Machine-learning estimates for real and hypothetical materials.

Crystal	Symmetry	Theory	Result
MgHfV<sub>2</sub>O<sub>8</sub>	I-4m2	ML-r²SCAN	conduction-band Fröhlich electron–phonon coupling constant 2.70
YTa<sub>2</sub>Hg<sub>3</sub>F<sub>19</sub>	P1	ML-r²SCAN+rVV10	cohesive energy 4.48 eV atom⁻¹
Tb<sub>2</sub>Ir<sub>2</sub>Cu	Immm	ML-r²SCAN	elastic stiffness constant C<sub>66</sub> 56.4 GPa
Ti<sub>4</sub>TeH<sub>12</sub>S<sub>3</sub>O<sub>3</sub>	P-1	ML-r²SCAN+rVV10	pressure coefficient of the band gap dE_g/dP -30 meV/GPa